Surrogate-model predictions for real and hypothetical materials (not simulated directly).

the InGaP (In content 56.25%)/AlAs heterojunction, pseudomorphic on InP(001) was studied in ML-HSE06 with spin–orbit coupling (remark: this method failed a lab check), where its conduction band offset (AlAs relative to In0.5625Ga0.4375P) equals 0.16 eV.
Within ML-r2SCAN with HSE06 band edges, Ti2Ga3 on β-Ga2O3(100) (remark: this method failed a lab check) is found to have an electron barrier height of 0.15 eV.
a two-layer Ta2MgS6 slab was studied in ML-r2SCAN+rVV10 (remark: this method failed a lab check), where its work of separation equals 0.289 J m⁻².
The (212) surface of Hf6Ti7Zn4Sn3 [P4/mmm] was studied in an ML model of the study of adsorption in HSE06+D4 (starting from r2SCAN's structures), where its adsorption energy ΔE_O calculated with HSE06+D4 equals -3.67 eV.
The (010) surface of La4NiZn [P21/m] was studied in ML-DFT-r2SCAN, where its γ_surf equals 0.82 J m⁻².
monoclinic PdGeSbO6 [C2/c] was studied in ML-DFT-r2SCAN, where its electron effective mass m* equals 1.25 m₀.
orthorhombic Sn7Pt2Bi2Lu10Ge3O42 [Pccm] was studied in ML-DFT-r2SCAN, where its hole eff. mass equals 3.10 m₀.
A vacancy on the selenium sublattice (VSe) in monoclinic TiSrCu2SeS3 [Cm] was studied in ML-DD-RSH-CAM (remark: further charges may be stable), where its acceptor ionization energy (0/−) equals 2.31 eV.
Within ML-DFT-r2SCAN, tetragonal Ba2Zn3SiSn4 [P-4m2] is found to have a plasma energy ħω_p of 4.86 eV.
Within ML-DFT-r2SCAN, dilute-limit Cu incorporation in cubic Mn [Im-3m] is found to have an E_sol relative to the pure solute element of 0.10 eV.
monoclinic strontium mercury bismuth phosphide Sr2HgBiP [P2_1/m] was studied in ML-r2SCAN+rVV10, where its estimated band gap equals 0.23 eV.
a crystalline Zr3WN4 electrode on amorphous Al2O3, with 4.5 interfacial O atoms per nm² was studied in ML-DFT-r2SCAN (remark: a learned potential made the glass), where its W_sep (unrelaxed) equals 4.43 J m⁻².
A magnesium-on-gallium substitution (MgGa) in hexagonal gallium phosphide GaP [P6_3mc] was studied in ML-r2SCAN with HSE06 band edges (remark: further charges may be stable), where its acceptor ionization energy (0/−) equals 0.05 eV.
Within ML-r2SCAN+rVV10, a neutral vacancy on the tellurium sublattice (VTe) in hexagonal bismuth palladium telluride BiPd2Te2 [P6_3/mmc] (Te-rich growth conditions) is found to have a formation enthalpy of 1.57 eV.
Within ML-r2SCAN+rVV10, a Cr2O3 (01-12)/ScPt3 (111) junction (remark: this method failed a lab check) is found to have a work of separation of 2.32 J m⁻².
Within ML-r2SCAN+U+rVV10, TlFeVBr6 [P312] is found to have an electron effective mass m* of 7.8 m₀.